Machine-learning estimates, not calculations

| Crystal | Theory | Remark | Work of separation [J/m²] |
|---|---|---|---|
| P6/mmm FeSn(20-21) on I41md NbAs(101) | estimated r2SCAN+rVV10 | - | 2.07 |
| film of hexagonal SrIn<sub>2</sub>P<sub>2</sub>(0001) on tetragonal PtS(101) | estimated r2SCAN+rVV10 | - | 1.87 |
| film of orthorhombic PtGe(011) on cubic VN(100) | estimated r2SCAN+rVV10 | - | 1.4 |
| film of cubic V<sub>3</sub>Ge(110) on α-Co<sub>2</sub>Si(100) | estimated r2SCAN+rVV10 | - | 5.91 |
| film of triclinic CaGe<sub>2</sub>O<sub>5</sub>(100) on yellow TlI(010) | estimated r2SCAN+rVV10 | - | 0.47 |
| Pbcn W2C(111) on Pm-3m LaZn(100) | estimated r2SCAN+rVV10 | - | 3.36 |
| film of rhombohedral BaSiF<sub>6</sub>(11-20) on trigonal Pd<sub>3</sub>P<sub>2</sub>S<sub>8</sub>(0001) | estimated r2SCAN+rVV10 | - | 0.12 |
| I4/m Hf5Te4(110) on I41/amd In2S3(001) | estimated r2SCAN+rVV10 | this method failed a lab check: work of separation | 0.95 |
| film of rhombohedral Al<sub>2</sub>O<sub>3</sub>(01-12) on orthorhombic CsCuO(100) | estimated r2SCAN+rVV10 | - | 1.02 |
| Ga(010)/Mo-terminated Mo<sub>3</sub>Si(110) interface | estimated r2SCAN+rVV10 | this method has passed no lab check, and failed one on pairs that react | 4.3 |
| film of B2 LiTl(100) on cubic KCl(100) | estimated r2SCAN+rVV10 | this method failed a lab check: work of separation | 0.28 |
| P6/mmm MgB2(10-11) on P6/mmm YSi2(10-10) | estimated r2SCAN+rVV10 | - | 1.98 |
| film of hexagonal Ti<sub>2</sub>AlC(0001) on hexagonal Co(10-10) | estimated r2SCAN+rVV10 | - | 4.73 |
| film of α-Ti<sub>3</sub>AlC<sub>2</sub>(0001) on hexagonal YB<sub>2</sub>(10-11) | estimated r2SCAN+rVV10 | - | 3.12 |
| film of hexagonal Nb<sub>4</sub>AlC<sub>3</sub>(0001) on orthorhombic HfSi(110) | estimated r2SCAN+rVV10 | - | 3.66 |
| P42/mnm TaO2(100) on P63mc GaN(11-20) | estimated r2SCAN+rVV10 | this method failed a lab check: work of separation | 1.23 |
| Ti(0001)/ZnTiO<sub>3</sub>(0001) interface | estimated r2SCAN+rVV10 | this method failed a lab check: a work of adhesion's change between two substrates | 2.41 |
| CoAl(110)/diamond-structured C(111) interface | estimated r2SCAN+rVV10 | this method failed its lab check | 1.76 |
| Cmcm FeAl6(100) on Pm-3m TiRe(110) | estimated r2SCAN+rVV10 | - | 4.07 |
| film of trigonal Sb<sub>2</sub>Te(0001) on tetragonal V<sub>8</sub>N(100) | estimated r2SCAN+rVV10 | - | 2.64 |
| Im-3m K(100) on Fm-3m HfN(100) | estimated r2SCAN+rVV10 | - | 0.41 |
| film of delafossite PtCoO<sub>2</sub>(0001) on Td-TaIrTe<sub>4</sub>(001) | estimated r2SCAN+rVV10 | - | 2.64 |
| Ag(001) on Ga2O3(010) (β-gallia structure) | estimated r2SCAN+rVV10 | this method failed a lab check: a work of adhesion's change between two substrates | 1.33 |
| film of cubic ZrB<sub>12</sub>(100) on monoclinic Ta<sub>2</sub>Te<sub>3</sub>(20-1) | estimated r2SCAN+rVV10 | - | 0.61 |
| P6/mmm SrPd5(0001) on Pm-3m YMg(111) | estimated r2SCAN+rVV10 | - | 5.05 |
| Ti(0001)/B-terminated TiB<sub>2</sub>(0001) interface | estimated r2SCAN+rVV10 | this method has passed no lab check, and failed one on pairs that react | 8.33 |
| Pm-3m TbHg(110) on Pna21 CdP2(110) | estimated r2SCAN+rVV10 | this method failed a lab check: work of separation | 1.73 |
| film of CrB-type NiB(010) on hexagonal Na<sub>3</sub>P(10-10) | estimated r2SCAN+rVV10 | this method failed a lab check: work of separation | 0.89 |
| film of cubic BaMoO<sub>3</sub>(111) on cubic CoAl<sub>2</sub>O<sub>4</sub>(111) | estimated r2SCAN+rVV10 | this method failed a lab check: work of separation | 2.13 |
| P-3m1 Ta2C(01-11) on Im-3m V(110) | estimated r2SCAN+rVV10 | - | 4.76 |
| film of 3C-Ag(110) on P-AuBr(001) | estimated r2SCAN+rVV10 | this method failed a lab check: work of separation | 0.59 |
| film of hexagonal Zr<sub>5</sub>Ge<sub>3</sub>(0001) on trigonal NiTe<sub>2</sub>(0001) | estimated r2SCAN+rVV10 | - | 2.5 |